Machine-learning estimates for real and hypothetical materials

Calculations on amorphous SiO₂/HfO₂ with a dipole layer of Tm oxide (10.9×10¹⁴ cations/cm²) with ML-r2SCAN (remark: a learned potential made the glass; this method failed a lab check; the HfO2 is largely crystalline) yield a threshold shift of -0.244 V.

With ML-r2SCAN+rVV10, we obtain for single-layer SnSe₂ in contact with Ti(0001) a unrelaxed work of separation of 7.15 J/m².

With ML-r2SCAN, we obtain for Cu₂ZnGeTe₂S₂ (C2) (at a temperature of 300 K) an isotopically pure lattice thermal conductivity of 6.6 W/(m K).

With ML-HSE06 with spin–orbit coupling, we obtain for the interface of InₓAl₁₋ₓP (x = 0.1875) with AlAs on a (110) GaP₀.₈₇₅Sb₀.₁₂₅ substrate (remark: this method failed a lab check) an electron barrier from the first layer into the second of -0.03 eV.

With ML-r2SCAN+rVV10, we obtain for SrIn(PO₄)₂ (C2/m) an estimated band gap of 0.00 eV.

Calculations on La₃Mg₈Si₄Ir₃O₂₈ (P6₃) with ML-HSE06 yield an estimated band gap of 1.49 eV.

With ML-r2SCAN, we obtain for amorphous Al46Ta38Si16 oxide (remark: a learned potential made the glass) an estimated gap with tail states of 3.79 eV.

Calculations on interstitial Li in NiP2O6 (C2/c) (in the growth that favours it most) with ML-r2SCAN with HSE06 band edges (remark: further charges may be stable) yield a formation energy with Fermi level in mid gap of 0.81 eV.

Calculations on Y₂In₂₄SbSe₃O (P3̄) with ML-r2SCAN yield an estimated band gap of 0.00 eV.

With ML-r2SCAN+rVV10, we obtain for CdZn2Se3 (Cc) a formation energy of -0.78 eV per atom.

With ML-HSE06 with spin–orbit coupling, we obtain for the interface of MgSe₁₋ₓTeₓ (x = 0.25) with InₓAl₁₋ₓSb (x = 0.1875) on a (001) GaSb substrate (remark: this method failed a lab check) an electron barrier from the first layer into the second of 0.22 eV.

With ML-r2SCAN+rVV10, we obtain for amorphous Ge₃₁As₁₃Te₅₆ (remark: a learned potential made the glass) a Young's modulus of 22.9 GPa.

Calculations on the YRhO₃(121) surface (Pnma) with ML-RPBE yield an adsorption energy of N by RPBE of 0.61 eV.

With ML-r2SCAN+rVV10 with HSE06 band edges, we obtain for a Li₃TaO₄(001)/GaSb(110) junction a valence offset (film less substrate) of -3.84 eV.

With ML-r2SCAN+U, we obtain for a neutral missing O atom in C₁₆H₂₀N₂O₈ (P1̄) (O-rich conditions) a formation energy of 2.25 eV.

With ML-r2SCAN+rVV10, we obtain for TlSmZnSe₃ (I4̄) (remark: 4f levels left out) an estimated band gap of 1.94 eV.

With ML-r2SCAN+rVV10 with HSE06 band edges, we obtain for LaRh(111) on a rhombohedral GeTe(112̄0) substrate (remark: this method failed a lab check) an electron barrier of 0.54 eV.

With ML-HSE06, we obtain for a substitutional Cr impurity at the Sn site in Ag₂CdSnS₄ (Pc) (remark: further charges may be stable) a transition level above valence band (0/-1) of 1.07 eV.

With ML-r2SCAN, we obtain for YRhGa₃Ge (I4mm) an estimated band gap of 0.00 eV.

With ML-r2SCAN, we obtain for La3Ni3Si7 (Amm2) a plasma frequency of 3.19 eV.

With ML-r2SCAN+rVV10, we obtain for the Sb₄P₂O₃F₁₂(010) surface (P1̄) an ionization energy of 7.53 eV.

With ML-r2SCAN, we obtain for BaCo2Ge2 (I4/mmm) (remark: without LO-TO splitting) a highest zone-center phonon of 272 cm⁻¹.

Calculations on Cs₂Ag₂GeS₄ (P2₁/m) with ML-r2SCAN+rVV10 yield an estimated band gap of 2.23 eV.

With ML-r2SCAN+U, we obtain for MnVSbO6 (P21/c) a formation energy of -2.04 eV per atom.

With ML-r2SCAN+rVV10, we obtain for SiBAgBrH₃I₅ (P2₁/m) an electron effective mass of 1.47 electron masses.

Calculations on amorphous 73.9La₂O₃·26.1TiO₂ with ML-r2SCAN with HSE06's shift (remark: a learned potential made the glass; this method failed a lab check) yield an estimated Tauc gap of 4.69 eV.

Calculations on a substitutional Cl impurity at the S site in Cd₃ZnS₄ (P4̄3m) with ML-HSE06 (remark: further charges may be stable) yield a transition level above valence band (0/-1) of 2.60 eV.

Calculations on Hg0.375Zn0.625S0.9375Se0.0625/In0.3125Al0.5Ga0.1875As on In0.75Ga0.25P(110) with ML-HSE06 with spin–orbit coupling (remark: this method failed a lab check) yield an electron barrier from the first layer into the second of 0.80 eV.

Calculations on La₂GeBrF (P3m1) with ML-r2SCAN+rVV10 yield an electron effective mass of 0.42 electron masses.

Calculations on a native F interstitial in Mg₄NF₅ (C2/m) with ML-HSE06 (remark: further charges may be stable) yield a transition level above valence band (+1/0) of 0.59 eV.

With ML-r2SCAN, we obtain for AuGeTe₂ (P4̄m2) a bulk modulus of 54 GPa.

Calculations on CaLa₃P₄ (Pm3̄m) with ML-r2SCAN+rVV10 yield a shear modulus of 31.8 GPa.